Estimates, from a fitted model

For each compound: ML-estimated bandgap [eV]; ML-estimated Debye temperature [kelvin]; ML-estimated volume modulus [GPa]; ML-estimated electronic dielectric constant
Na2Al2SiSe6: 3.30 206 23.8 4.54
Y4GaAsS9: 2.23 320 67 6.4
Y0.94Sc0.06InSe3: 1.70 203 42.0 6.8
Na3Al0.9Ga0.1Sb2: 1.12 213 23.8 8.2
Si0.9Hg0.1: 0.73 440 92 15.1
Cd2Ga3Cu3S8 (F-43m, No. 216): 2.17 291 76 6.1
ZrFe2S4: 0.80 317 62 10.0
Li5InTe4: 2.14 196 24.2 5.5
Cs4SrSn3O9: 3.67 260 57 3.30
Ag1.7Na0.3PdO2: 0.78 221 102 8.2
Rb2CeSe2: 1.77 155 22.6 4.02
La0.95Sm0.05GaO3: 4.52 491 171 4.41
KLiMgS2 (P-3m1): 4.30 362 35.4 3.63
SnGe2.1Si0.9Te4: 0.59 184 32.9 23.0
GaSb0.03As0.97: 1.29 341 73 11.2
In2AgS3Br: 2.02 187 38.1 5.8